Learned estimates of DFT results for materials that may not exist:

With ML-r2SCAN meta-GGA, we obtain for the (100) surface of niobium ruthenium phosphide (NbRuP) (space group Pnma, #62) a WF of 3.78 eV.